Compound, Space group, Theory, Result
Ag₂NaSr₃O₉, "P3̄m1, #164", ML-r2SCAN+U, Debye sound velocity v_D 3.12 km s⁻¹
Co₇VTa₁₀, "P4₂/mmc, #131", ML-r2SCAN, sound velocity v_T (shear mode) 2.59 km s⁻¹
BeZnMgS₃, "R3m, #160", ML-r2SCAN+rVV10, m_e* (DOS) 0.49 m0
SnHgAg₂SeS₃, "Cm, #8", ML-DD-r2SCANH with spin-orbit coupling, minimum direct energy gap less the fundamental gap with the dielectric-dependent hybrid DD-r²SCANH 0.001 eV
Sc3AgPt6Au2, I4/mmm, ML-r2SCAN, reflectivity for light of wavelength 550 nm 56.7 %
In₂Zn₂Rh₂Mg, "R3̄m, #166", ML-r2SCAN, bare conduction-electron plasma energy E_p 5.63 eV
Sc₄H₇, "P4̄3m, #215", ML-r2SCAN, DOS(E_F) 0.279 per eV per atom
GeGaSi, "P4/nmm, #129", ML-r2SCAN, lowest unscreened intraband plasma energy over electric-field directions 3.37 eV